# Values estimated by a neural network for real and hypothetical materials (not calculations)

ML-DFT (r2SCAN) run on orthorhombic intermetallic Sr12MnGa6Sn4 (#44) finished: interband ε2 (0.75 eV) = 14.6
ML-DFT (r2SCAN) run on orthorhombic intermetallic Y3MgRu (#69) finished: interband ε2 (0.75 eV) = 46.3
ML-DFT (r2SCAN) run on orthorhombic intermetallic SrCd2Au10 (#69) finished: interband ε2 (0.75 eV) = 64
ML-DFT (r2SCAN) run on orthorhombic intermetallic Hf6Pd5Ga (#65) finished: interband ε2 (0.75 eV) = 58
ML-DFT (r2SCAN) run on orthorhombic intermetallic Hf3Mg15In18Au (#71) finished: interband ε2 (0.75 eV) = 87
ML-DFT (r2SCAN) run on trigonal SrRuPdGe2 (strontium ruthenium palladium germanide) (#156) finished: interband ε2 (0.75 eV) = 22.3
ML-DFT (r2SCAN) run on orthorhombic intermetallic VCoNiPt (#47) finished: interband ε2 (0.75 eV) = 39.0
ML-DFT (r2SCAN) run on orthorhombic intermetallic LuMg3Pd2 (#71) finished: interband ε2 (0.75 eV) = 63
ML-DFT (r2SCAN) run on ScZrZn4 (F-43m) finished: interband ε2 (0.75 eV) = 54
ML-DFT (r2SCAN) run on orthorhombic Ba3Yb4Si4Ni (#62) finished: interband ε2 (0.75 eV) = 19.2
ML-DFT (r2SCAN) run on cubic intermetallic RhPdCuGa (#216) finished: interband ε2 (0.75 eV) = 20.4
ML-DFT (r2SCAN) run on monoclinic Na6Se2Ga (#12) finished: interband ε2 (0.75 eV) = 10.0
ML-DFT (r2SCAN) run on tetragonal intermetallic Ti4TaRu3 (#123) finished: interband ε2 (0.75 eV) = 33.7
ML-DFT (r2SCAN) run on orthorhombic PtIrGe2 (platinum iridium germanide) (#31) finished: interband ε2 (0.75 eV) = 6.1
ML-DFT (r2SCAN) run on SrLaNi2Bi2 (P-3m1) finished: interband ε2 (0.75 eV) = 23.1
ML-DFT (r2SCAN) run on tetragonal Sc2RhGe2 (scandium rhodium germanide) (#127) finished: interband ε2 (0.75 eV) = 23.6
ML-DFT (r2SCAN) run on triclinic intermetallic RhY (#2) finished: interband ε2 (0.75 eV) = 44.3
ML-DFT (r2SCAN) run on orthorhombic W2Co2Ge3 (tungsten cobalt germanide) (#63) finished: interband ε2 (0.75 eV) = 39.6
ML-DFT (r2SCAN) run on tetragonal Ba2Si4InGe3 (#115) finished: interband ε2 (0.75 eV) = 27.5
ML-r2SCAN+U run on monoclinic Am2Np3RuI12 (americium neptunium ruthenium iodide) (#10) finished: interband ε2 (0.75 eV) = 1.36
ML-DFT (r2SCAN) run on tetragonal intermetallic Ca2Pd4ZnSn3 (#115) finished: interband ε2 (0.75 eV) = 45.8
ML-DFT (r2SCAN) run on monoclinic intermetallic Li2RuGa3 (#8) finished: interband ε2 (0.75 eV) = 40.4
ML-DFT (r2SCAN) run on tetragonal intermetallic TcCo2Ga4 (#123) finished: interband ε2 (0.75 eV) = 33.5
ML-DFT (r2SCAN) run on InHf2Co2 (P4/mbm) finished: interband ε2 (0.75 eV) = 42.5
ML-DFT (r2SCAN) run on monoclinic intermetallic Pd7Cu2 (#12) finished: interband ε2 (0.75 eV) = 64
ML-DFT (r2SCAN) run on tetragonal intermetallic Mg2Ag9Ga (#123) finished: interband ε2 (0.75 eV) = 29.0
ML-DFT (r2SCAN) run on orthorhombic Er3AuO (erbium gold oxide) (#62) finished: interband ε2 (0.75 eV) = 27.8
ML-DFT (r2SCAN) run on orthorhombic intermetallic Sn3PdGa (#69) finished: interband ε2 (0.75 eV) = 87
ML-DFT (r2SCAN) run on Hf3Pt2N (Cmmm) finished: interband ε2 (0.75 eV) = 32.9
ML-DFT (r2SCAN) run on Mn2RhAu9 (C222) finished: interband ε2 (0.75 eV) = 45.5
ML-DFT (r2SCAN) run on rhombohedral intermetallic Al4Co2NiZn (#166) finished: interband ε2 (0.75 eV) = 24.3
ML-DFT (r2SCAN) run on triclinic intermetallic LaZrV4Au2 (#2) finished: interband ε2 (0.75 eV) = 50.6